Properties predicted by machine learning for possibly hypothetical materials (not simulated directly):

Within ML-hybrid DFT (HSE06), CaRh2In3 in Cmcm is found to have an estimated E_gap of 0.0 eV. Within ML-r2SCAN+rVV10, the PtTe/single-layer MoSSe (Se side down) contact is found to have a work of adhesion W_adh for rigid separation of 0.3 J m-2. Within ML-r2SCAN with HSE06 band edges, an YPb3 contact on AlGaN2(10-10) (remark: this method failed a lab check) is found to have a ΦBn of 1.7 eV. the junction between β-Al0.5Ga1.5O3 and β-Al1.5In0.5O3, coherently strained to (010)-oriented β-Al0.25Ga1.75O3 was studied in an ML model of a dielectric-dependent hybrid + spin-orbit coupling (remark: this method failed a lab check), where its CBO (β-Al1.5In0.5O3 − β-Al0.5Ga1.5O3) equals 0.3 eV. Within ML-r2SCAN+rVV10, the (11-2) surface of La6AgTe5 in C2/m is found to have a work function Φ of 2.9 eV. Within ML-DFT (r2SCAN), La6Y3In3PdO20 in P-1 is found to have an ε(0) of 22. Within ML-r2SCAN+rVV10, CsAgCuVTe4 in Pna21 is found to have an estimated E_gap of 0.6 eV. Ba2Pd2Si in Fdd2 was studied in ML-DFT (r2SCAN), where its ħω_p equals 1.0 eV. Within ML-DFT (r2SCAN), the crystalline MoTiN2/a-SiO2 interface (remark: a learned potential made the glass; this method failed a lab check) is found to have an effective work function of 3.6 eV. AgCa on amorphous HfSiO4 with 4.5 O/nm² between them was studied in ML-DFT (r2SCAN) (remark: a learned potential made the glass), where its work of adhesion Wad for rigid separation equals 2.2 J m-2. non-crystalline aluminum lanthanum hafnium oxide (Al0.51La0.36Hf0.13O1.565) was studied in ML-r2SCAN+rVV10 (remark: a learned potential made the glass), where its density ρ equals 5.4 g/cm^3. PtW6Mo in P4/mmm was studied in ML-DFT (r2SCAN), where its ħω_p equals 5.1 eV. Within ML-DFT (r2SCAN), a neutral vacancy on the carbon sublattice in Sc3AlC4 in Pm-3m (C-rich conditions) is found to have an E_f of -0.6 eV. Within ML-DFT (r2SCAN), a La2Ni3 contact on Ge(111) is found to have an interface energy per unit area of -1.6 J m-2. A (011)-oriented surface of Mn4PtPb in Immm was studied in ML-RPBE, where its Cl adsorption energy (RPBE) equals -1.4 eV. C6H10Cl2N2O in P-1 was studied in ML-r2SCAN and r2SCAN+rVV10, where its ε(0) equals 4.4. Within ML-r2SCAN+D3, amorphous Ge19Al9As8Te54S10 (remark: a learned potential made the glass) is found to have a formation energy of -0.1 eV/atom. Zn3Si3Pd2Pt in C2/m was studied in ML-hybrid DFT (HSE06), where its estimated E_gap equals 0.0 eV. Within ML-r2SCAN+rVV10, C10H10N4O4S2 in P2_1/c is found to have a formation energy per atom of -0.2 eV/atom. Within ML-DFT (r2SCAN), Ti9C8As2 in P-3m1 is found to have a shear modulus G of 134 GPa. Zr6AlCl14 in Cmce was studied in ML-DFT (r2SCAN), where its me* equals 11 m_e. RaCa6Mg2Bi8As2 in P2_1/c was studied in ML-r2SCAN+rVV10, where its shear modulus G equals 21 GPa. A (001)-oriented surface of CSn in P4/nmm was studied in ML-DFT (r2SCAN), where its work function Φ equals 4.3 eV. Within ML-r2SCAN+rVV10, a two-layer GaGeTe slab (remark: this method failed a lab check) is found to have a work of adhesion of 0.25 J m-2.